Machine-learning estimates, not calculations

Calculations on Pm-3m VIr3(110) on Pna21 CdP2(110) with ML-predicted r²SCAN+rVV10 (remark: this method failed a lab check: work of separation) yield an interface separation energy of 2.9 J/m².

With ML-predicted r²SCAN+rVV10, we obtain for an YZn(111)/TaAs2(10-1) junction an interface separation energy of 2.6 J/m².

Calculations on Fm-3m CdO(100) on Cmc21 Ge2ON2(110) with ML-predicted r²SCAN+rVV10 yield an interface separation energy of 1.6 J/m².

With ML-predicted r²SCAN+rVV10, we obtain for a TiSi2(010) [Cmcm]/Sb2S3(100) junction (remark: this method failed a lab check: work of separation) an interface separation energy of 1.6 J/m².

With ML-predicted r²SCAN+rVV10, we obtain for an Al(100)/Fe3Al2Si4(001) junction an interface separation energy of 3 J/m².

Calculations on P4/nmm PrOCl(001) on C2/m Al2O3(100) with ML-predicted r²SCAN+rVV10 yield an interface separation energy of 0.3 J/m².

With ML-predicted r²SCAN+rVV10, we obtain for Fm-3m NiSi2(110) on Pm-3m MgPd(110) an interface separation energy of 2.6 J/m².

With ML-predicted r²SCAN+rVV10, we obtain for a CaIr2P2(0001)/ZrSe2(0001) junction an interface separation energy of 0.9 J/m².

Calculations on Fd-3m Ge(110) on R-3m Ba3V2O8(0001) with ML-predicted r²SCAN+rVV10 yield an interface separation energy of 0.3 J/m².

Calculations on a Pb2OClF(010)/LiCoO2(10-14) junction with ML-predicted r²SCAN+rVV10 yield an interface separation energy of 0.5 J/m².

Calculations on a Co2MnGa(110)/Cu3NbSe4(110) junction with ML-predicted r²SCAN+rVV10 (remark: this method failed a lab check: work of separation) yield an interface separation energy of 1.5 J/m².

With ML-predicted r²SCAN+rVV10, we obtain for a fcc Co(110)/PrHg(110) junction an interface separation energy of 3.1 J/m².

With ML-predicted r²SCAN+rVV10, we obtain for a CoCr2O4(110)/Ge(110) junction an interface separation energy of 1.6 J/m².

Calculations on a MnGa(001)/LaRh(111) junction with ML-predicted r²SCAN+rVV10 yield an interface separation energy of 2.7 J/m².

Calculations on a TaP(001)/NbRh3(100) junction with ML-predicted r²SCAN+rVV10 yield an interface separation energy of 5.1 J/m².

Calculations on a BaMgF4(010)/Cu2GeSe3(010) junction with ML-predicted r²SCAN+rVV10 yield an interface separation energy of 0.4 J/m².

Calculations on an AlInN2(010) [wurtzite (10-10)]/monoclinic BiVO4(010) junction with ML-predicted r²SCAN+rVV10 yield an interface separation energy of 1.4 J/m².

Calculations on P63/mmc Ti3Al(0001) on P42/n Nb3Si(110) with ML-predicted r²SCAN+rVV10 yield an interface separation energy of 4.4 J/m².

Calculations on Sr(001) on SrMoO3(110) (cubic perovskite structure) with ML-predicted r²SCAN+rVV10 (remark: this method has passed no lab check, and failed one on pairs that react) yield a work of interfacial separation per unit area of 1.4 J/m².

With ML-predicted r²SCAN+rVV10, we obtain for Fm-3m Al(100) on R-3 La4Ti3O12(0001) (remark: this method failed a lab check: work of separation) an interface separation energy of 0.8 J/m².

Calculations on a Mo2C(010)/Cu3Ge(100) junction with ML-predicted r²SCAN+rVV10 yield an interface separation energy of 3.5 J/m².

With ML-predicted r²SCAN+rVV10, we obtain for an YP(100)/SrO(100) junction (remark: this method failed a lab check: work of separation) an interface separation energy of 0.6 J/m².

Calculations on Fm-3m ZrN(100) on Fm-3m ScSb(100) with ML-predicted r²SCAN+rVV10 yield an interface separation energy of 1.2 J/m².

Calculations on a Hf2S(0001)/AlF3(11-20) junction with ML-predicted r²SCAN+rVV10 (remark: this method failed a lab check: work of separation) yield an interface separation energy of 1.3 J/m².